Estimated by a model fitted to DFT

Dy(10-11) [P6_3/mmc]/BaHCl(001) [P4/nmm] interface by ML-estimated r2SCAN+rVV10 (remark: this method failed a lab check: work of separation) => work of interfacial separation 0.5 J/m^2
TbTe(100) [Fm-3m]/Y5Si3(10-10) [P6_3/mcm] interface by ML-estimated r2SCAN+rVV10 => work of interfacial separation 1.4 J/m^2
InGaAs2(100) [P-4m2] [zincblende (110)]/RbO(001) [Immm] interface by ML-estimated r2SCAN+rVV10 => work of interfacial separation 0.4 J/m^2
Mo3Si(100) [Pm-3n]/Ta(110) [Im-3m] interface by ML-estimated r2SCAN+rVV10 => work of interfacial separation 4.8 J/m^2
P21/m TiS3(001) on Fm-3m PbTe(100) by ML-estimated r2SCAN+rVV10 => work of interfacial separation 0.3 J/m^2
Ni3Se2(10-11) [R32]/Y2C(0001) [R-3m] interface by ML-estimated r2SCAN+rVV10 => work of interfacial separation 2.7 J/m^2
CoB(210) [Pnma]/HoTl(110) [Pm-3m] interface by ML-estimated r2SCAN+rVV10 => work of interfacial separation 3 J/m^2
Ti3InN(110) [Pm-3m]/LaLuO3(100) [Pnma] interface by ML-estimated r2SCAN+rVV10 (remark: this method failed a lab check: work of separation) => work of interfacial separation 2.5 J/m^2
I4/mcm Hf2Ge(101) on Fd-3m Si(100) by ML-estimated r2SCAN+rVV10 (remark: this method failed a lab check: work of separation) => work of interfacial separation 3.1 J/m^2
R-3c InF3(0001) on P42/mnm MnF2(101) by ML-estimated r2SCAN+rVV10 => work of interfacial separation 0.6 J/m^2
MgPd(110) [Pm-3m]/CoPt(001) [P4/mmm] interface by ML-estimated r2SCAN+rVV10 => work of interfacial separation 3.5 J/m^2
MnGa(001) [P4/mmm]/KI(100) [Fm-3m] interface by ML-estimated r2SCAN+rVV10 (remark: this method failed a lab check: work of separation) => work of interfacial separation 0.3 J/m^2
YSi2(001) [I4_1/amd]/Fe4N(110) [Pm-3m] interface by ML-estimated r2SCAN+rVV10 => work of interfacial separation 3.7 J/m^2
YPt2(111) [Fd-3m]/SrTiO3(110) [Pm-3m] interface by ML-estimated r2SCAN+rVV10 (remark: this method failed a lab check: work of separation) => work of interfacial separation 2.1 J/m^2
In(001) [I4/mmm]/PtO2(010) [Pnnm] interface by ML-estimated r2SCAN+rVV10 (remark: this method failed a lab check: work of separation) => work of interfacial separation 3 J/m^2
HoRh(111) [Pm-3m]/Li3Sb(111) [Fm-3m] interface by ML-estimated r2SCAN+rVV10 (remark: this method failed a lab check: work of separation) => work of interfacial separation 1.9 J/m^2